Surrogate-model predictions

monoclinic HfO2 [P21/c], Al on Hf's site next to Sr on Hf's site by surrogate DFT-HSE06 => association energy for Al_{Hf}[-] + Sr_{Hf}[0] → (Al_{Hf}-Sr_{Hf})[-] (positive if bound) 1.77 eV
h-boron nitride [P6₃/mmc], defect pair of Fe at an interstitial site and a Fe dopant on a B site by ML-estimated DFT-HSE06 => association energy for EF = Ev + Eg/2 (positive if bound) 1.9 eV
IGZO [P2/m], defect pair of a La dopant on a Zn site and a Be dopant on a Ga site, ordered alloy phase by ML-estimated DFT-HSE06 => association energy for neutral defects (positive if bound) 2.92 eV
monoclinic zirconium dioxide [P2₁/c], defect pair of K at an interstitial site and C at an interstitial site by ML-DFT-HSE06 => association energy for neutral defects (positive if bound) 2.14 eV
zinc-blende gallium arsenide, defect pair of a Si dopant on an As site and a Mn dopant on a Ga site by surrogate DFT-HSE06 => association energy for Mn_{Ga}[-] + Si_{As}[-] → (Mn_{Ga}-Si_{As})[2-] (positive if bound) -0.44 eV
hexagonal La2O3 [P-3m1], Ge on La's site next to interstitial Mn by ML-DFT-HSE06 => association energy for Ge_{La}[+] + Mnᵢ[3+] → (Ge_{La}-Mnᵢ)[4+] (positive if bound) 0.77 eV
C [Fd-3m], B on C's site next to interstitial Be by estimated DFT-HSE06 => association energy for neutral defects (positive if bound) 4.84 eV
2H-tungsten disulfide, defect pair of a Se dopant on a S site and a Re dopant on a W site by surrogate DFT-HSE06 => association energy for Re_{W}[-] + Se_{S}[0] → (Re_{W}-Se_{S})[-] (positive if bound) -0.1 eV
monoclinic gallium(III) oxide, defect pair of Na at an interstitial site and a Fe dopant on a Ga site by surrogate DFT-HSE06 => association energy for EF = Ev + Eg/2 (positive if bound) 0.05 eV
wurtzite gallium nitride [P6₃mc], defect pair of Cu at an interstitial site and an In dopant on a Ga site by ML-DFT-HSE06 => association energy for p-type limit, EF = Ev (positive if bound) 0.04 eV
3C-silicon carbide [F4̄3m], defect pair of a Mg dopant on a Si site and a Fe dopant on a Si site by ML-DFT-HSE06 => association energy for neutral defects (positive if bound) 0.72 eV
rutile (titanium dioxide), defect pair of a Br dopant on an O site and an As dopant on an O site by ML-predicted DFT-HSE06 => association energy for Fermi level at the host's own trapped hole's level (positive if bound) -0.54 eV
θ-aluminum oxide, defect pair of N at an interstitial site and a Te dopant on an O site by ML-predicted DFT-HSE06 => association energy for neutral defects (positive if bound) 0.35 eV
diamond cubic silicon, defect pair of Na at an interstitial site and a vacancy by surrogate DFT-HSE06 => association energy for V_{Si}[0] + Naᵢ[+] → (V_{Si}-Naᵢ)[+] (positive if bound) 0.53 eV
antiferrodistortive STO, defect pair of an O vacancy and a N dopant on an O site by surrogate DFT-HSE06 => association energy for N_{O}[5+] + V_{O}[2+] → (N_{O}-V_{O})[7+] (positive if bound) 0.03 eV
cubic scandia [Ia3̄], defect pair of a Si dopant on a Sc site and a Mn dopant on a Sc site by ML-predicted DFT-HSE06 => association energy for Mn_{Sc}[-] + Si_{Sc}[+] → (Mn_{Sc}-Si_{Sc})[0] (positive if bound) 0.49 eV
beta-silicon nitride [P6₃/m], defect pair of a Re dopant on a Si site and a P dopant on a Si site by ML-estimated DFT-HSE06 => association energy for P_{Si}[-] + Re_{Si}[0] → (P_{Si}-Re_{Si})[-] (positive if bound) 1.12 eV
Si2N2O [Cmc21], P on Si's site next to Ti on Si's site by ML-DFT-HSE06 => association energy for EF = Ev + Eg/2 (positive if bound) 0.32 eV
diamond-cubic germanium, defect pair of substitutional Te and substitutional Te by ML-DFT-HSE06 => association energy for neutral defects (positive if bound) -0.13 eV
HZO [Pc], defect pair of a Zr-on-Hf antisite and a Re dopant on a Hf site, ordered alloy phase by surrogate DFT-HSE06 => association energy for neutral defects (positive if bound) 0.07 eV
2H-tungsten diselenide [P6₃/mmc], defect pair of Na at an interstitial site and an O dopant on a Se site by estimated DFT-HSE06 => association energy for p-type limit, EF = Ev (positive if bound) 0.03 eV
zinc-blende gallium phosphide, defect pair of a Te dopant on a P site and a Sc dopant on a Ga site by surrogate DFT-HSE06 => association energy for Sc_{Ga}[0] + Te_{P}[+] → (Sc_{Ga}-Te_{P})[+] (positive if bound) 0.07 eV
rutile tin dioxide [P4₂/mnm], defect pair of a Ni dopant on a Sn site and a Mg dopant on a Sn site by surrogate DFT-HSE06 => association energy for EF = Ev + Eg/2 (positive if bound) 0.58 eV
zinc-blende aluminum arsenide, defect pair of Co at an interstitial site and a Si dopant on an Al site by ML-DFT-HSE06 => association energy for Si_{Al}[+] + Coᵢ[+] → (Si_{Al}-Coᵢ)[2+] (positive if bound) -0.42 eV
bixbyite indium(III) oxide, defect pair of K at an interstitial site and an As dopant on an O site by ML-DFT-HSE06 => association energy for As_{O}[5+] + Kᵢ[+] → (As_{O}-Kᵢ)[6+] (positive if bound) -1.38 eV
rutile germania [P4₂/mnm], defect pair of Mn at an interstitial site and a Si dopant on a Ge site by ML-predicted DFT-HSE06 => association energy for Si_{Ge}[0] + Mnᵢ[2+] → (Si_{Ge}-Mnᵢ)[2+] (positive if bound) 0.24 eV
MgO [Fm-3m], Ge on Mg's site next to K on Mg's site by estimated DFT-HSE06 => association energy for Ge_{Mg}[-] + K_{Mg}[-] → (Ge_{Mg}-K_{Mg})[2-] (positive if bound) -0.06 eV
wurtzite zinc oxide, defect pair of vanadium at an interstitial site and a Sc dopant on a Zn site by estimated DFT-HSE06 => association energy for Sc_{Zn}[+] + vanadiumᵢ[+] → (Sc_{Zn}-vanadiumᵢ)[2+] (positive if bound) -0.42 eV
ZB indium phosphide, defect pair of Cl at an interstitial site and a Si dopant on an In site by estimated DFT-HSE06 => association energy for EF = Ev + Eg/2 (positive if bound) 0.29 eV
hafnon (hafnium silicate), defect pair of C at an interstitial site and a W dopant on a Hf site by surrogate DFT-HSE06 => association energy for W_{Hf}[+] + Cᵢ[0] → (W_{Hf}-Cᵢ)[+] (positive if bound) 1.78 eV
zinc-blende SiGe, defect pair of a P dopant on a Ge site and a Nb dopant on a Ge site, ordered alloy phase by ML-DFT-HSE06 => association energy for Nb_{Ge}[-] + P_{Ge}[+] → (Nb_{Ge}-P_{Ge})[0] (positive if bound) 0.47 eV
2H-molybdenum disulphide [P6₃/mmc], defect pair of Be at an interstitial site and a Zr dopant on a Mo site by ML-DFT-HSE06 => association energy for p-type limit, EF = Ev (positive if bound) 1.89 eV